Machine-learning estimates, not calculations

LaRhO₃(110)/BeO(0001)B by estimated r2SCAN+rVV10 => separation work 2.97 J/m²
PaN(111)/LaPb₃(100) by estimated r2SCAN+rVV10 => separation work 2.17 J/m²
Cu₃Sn(100)/NbAu₂(101̄0) by estimated r2SCAN+rVV10 => separation work 3.6 J/m²
interface between Ga(010) and rutile-structured RuO₂(101) by estimated r2SCAN+rVV10 (remark: this method has passed no lab check, and failed one on pairs that react) => ideal work of separation (W_sep) 2.44 J/m²
TaAs(101)/Mo₂C(010) by estimated r2SCAN+rVV10 => separation work 3.81 J/m²
HfGe₂(010)/PaAs₂(001) by estimated r2SCAN+rVV10 => separation work 1.6 J/m²
ZnWO₄(010)/SiO₂(100) [P4₁2₁2] by estimated r2SCAN+rVV10 => separation work 1.83 J/m²
Na(111)/NbAs(001) by estimated r2SCAN+rVV10 => separation work 1.4 J/m²
CoGa(111)/Zr₃GeO₈(001) by estimated r2SCAN+rVV10 (remark: this method failed a lab check: work of separation) => separation work 1.81 J/m²
Ca(110)/cubic La₂O₃(110) by estimated r2SCAN+rVV10 (remark: this method failed a lab check: work of separation) => separation work 1.4 J/m²
P4/nmm ThOSe(001) on I4/mmm SrO2(001) by estimated r2SCAN+rVV10 => separation work 0.36 J/m²
PdCoO₂(0001)/TiAl₃(112) by estimated r2SCAN+rVV10 => separation work 5.85 J/m²
Yb(111)/Hf(101̄1) by estimated r2SCAN+rVV10 => separation work 2.28 J/m²
AgLaOS(001)/TlCl(100) by estimated r2SCAN+rVV10 => separation work 0.78 J/m²
NiAl(110) on SrMoO4(001) (scheelite structure) by estimated r2SCAN+rVV10 (remark: this method failed a lab check: a work of adhesion's change between two substrates) => ideal work of separation (W_sep) 0.56 J/m²
Mo₃Ga(100)/ScAl₃(111) by estimated r2SCAN+rVV10 => separation work 3.44 J/m²
Nb₆C₅(110)/Co₂FeAl(111) by estimated r2SCAN+rVV10 => separation work 4.45 J/m²
Au(111)/RbTmO₂(0001) by estimated r2SCAN+rVV10 (remark: this method failed a lab check: work of separation) => separation work 0.53 J/m²
TmIn₃(110)/FeGa₃(101) by estimated r2SCAN+rVV10 (remark: this method failed a lab check: work of separation) => separation work 2.33 J/m²
ZrTe₂(0001)/Zr₅Te₄(100) by estimated r2SCAN+rVV10 => separation work 0.33 J/m²
6H SiC(101̄0)/MgO(100) by estimated r2SCAN+rVV10 => separation work 1.36 J/m²
MnSb(101̄1)/Ni(100) by estimated r2SCAN+rVV10 => separation work 3.18 J/m²
Fd-3m ScNi2(111) on R-3m CsICl2(01-12) by estimated r2SCAN+rVV10 (remark: this method failed a lab check: work of separation) => separation work 2.7 J/m²
Fm-3m VH2(111) on R-3c Al6Ge5(10-11) by estimated r2SCAN+rVV10 (remark: this method failed a lab check: work of separation) => separation work 1.31 J/m²